Estimates for ideal, clean interfaces

formula; method; remark; result
rock-salt ThSe(100)/tetragonal Ba2CaWO6(001) stack; ML-estimated r2SCAN+rVV10; this method failed a lab check: work of separation; work of separation (WoS) 1.66 J/m^2
F-43m BeSe(110) on F-43m CdS(110); ML-estimated r2SCAN+rVV10; -; work of separation (WoS) 0.28 J/m^2
cubic YZn(100)/orthorhombic Si2CN4(100) stack; ML-estimated r2SCAN+rVV10; this method failed a lab check: work of separation; work of separation (WoS) 2.25 J/m^2
bcc Ta(110)/hexagonal LaZn5(11-21) stack; ML-estimated r2SCAN+rVV10; -; work of separation (WoS) 3.12 J/m^2
cubic YPd3(110)/cubic ScF3(110) stack; ML-estimated r2SCAN+rVV10; this method failed a lab check: work of separation; work of separation (WoS) 1.46 J/m^2
B2 TbMg(100)/cubic Rb2O(110) stack; ML-estimated r2SCAN+rVV10; this method failed a lab check: work of separation; work of separation (WoS) 1.37 J/m^2
Pm-3m ScAl3(111) on P-3m1 TiTe2(0001); ML-estimated r2SCAN+rVV10; -; work of separation (WoS) 0.86 J/m^2
cubic CsAu(100)/cubic CdS(100) stack; ML-estimated r2SCAN+rVV10; -; work of separation (WoS) 1.38 J/m^2
B2 HoMg(100)/monoclinic La2Si2O7(011) stack; ML-estimated r2SCAN+rVV10; this method failed a lab check: work of separation; work of separation (WoS) 1.77 J/m^2
I4/mcm Ir3Si(001) on I4/m Hf5Te4(110); ML-estimated r2SCAN+rVV10; -; work of separation (WoS) 2.89 J/m^2
tetragonal NbAs(001)/bcc Cs(100) stack; ML-estimated r2SCAN+rVV10; -; work of separation (WoS) 0.9 J/m^2
CsCl-type SmRh(110)/rhombohedral Zr3O(0001) stack; ML-estimated r2SCAN+rVV10; -; work of separation (WoS) 3.32 J/m^2
hexagonal Be(10-10)/mullite-type Bi2Al4O9(100) stack; ML-estimated r2SCAN+rVV10; this method failed a lab check: work of separation; work of separation (WoS) 0.94 J/m^2
P-3m1 BaMg2Bi2(10-11) on I41/a CaZnF4(101); ML-estimated r2SCAN+rVV10; -; work of separation (WoS) 1.08 J/m^2
I-42d CuInSe2(101) on P-3m1 MgI2(0001); ML-estimated r2SCAN+rVV10; -; work of separation (WoS) 0.16 J/m^2
film of Mo(110) on CaTiO3(001); ML-estimated r2SCAN+rVV10; this method failed a lab check: a work of adhesion's change between two substrates; interfacial cleavage energy 1.96 J/m^2
hexagonal Re(10-10)/tetragonal ZnF2(110) stack; ML-estimated r2SCAN+rVV10; this method failed a lab check: work of separation; work of separation (WoS) 1.19 J/m^2
rhombohedral NaInSe2(10-14)/cubic Ge(110) stack; ML-estimated r2SCAN+rVV10; -; work of separation (WoS) 0.73 J/m^2
P4/mmm MnIr(110) on Pnma Pt3Ge2(101); ML-estimated r2SCAN+rVV10; -; work of separation (WoS) 3.41 J/m^2
monoclinic NbAs2(001)/bcc Li(110) stack; ML-estimated r2SCAN+rVV10; -; work of separation (WoS) 2.49 J/m^2
orthorhombic Nb3B4(001)/orthorhombic Ag3PS4(100) stack; ML-estimated r2SCAN+rVV10; this method failed a lab check: work of separation; work of separation (WoS) 2.65 J/m^2
P4/mmm Ba2Nb5O9(001) on Pnma GeSe(100); ML-estimated r2SCAN+rVV10; this method failed a lab check: work of separation; work of separation (WoS) 0.93 J/m^2
cubic ScPt3(110)/Heusler Co2FeSi(110) stack; ML-estimated r2SCAN+rVV10; -; work of separation (WoS) 4.57 J/m^2
orthorhombic Ta5B6(010)/cubic PdCu3(100) stack; ML-estimated r2SCAN+rVV10; -; work of separation (WoS) 5.11 J/m^2
Fm-3m PmPo(100) on Fm-3m ThSe(100); ML-estimated r2SCAN+rVV10; -; work of separation (WoS) 0.92 J/m^2
cubic Ag2O(110)/β-BeO2H2(001) stack; ML-estimated r2SCAN+rVV10; -; work of separation (WoS) 0.77 J/m^2
rhombohedral KLuS2(10-14)/cubic RuSi(110) stack; ML-estimated r2SCAN+rVV10; -; work of separation (WoS) 0.87 J/m^2
hexagonal PtSn(10-10)/hexagonal Ta2AlC(0001) stack; ML-estimated r2SCAN+rVV10; -; work of separation (WoS) 3.36 J/m^2
CsCl-type PrCd(111)/cubic RbBr(110) stack; ML-estimated r2SCAN+rVV10; this method failed a lab check: work of separation; work of separation (WoS) 0.5 J/m^2
spinel ZnAl2S4(111)/fluorite-type HgF2(111) stack; ML-estimated r2SCAN+rVV10; -; work of separation (WoS) 1.47 J/m^2
cubic MgPd(100)/C15 LuIr2(100) stack; ML-estimated r2SCAN+rVV10; -; work of separation (WoS) 3.29 J/m^2
I4/mcm W5Si3(100) on P213 RuSi(100); ML-estimated r2SCAN+rVV10; this method failed a lab check: work of separation; work of separation (WoS) 3.67 J/m^2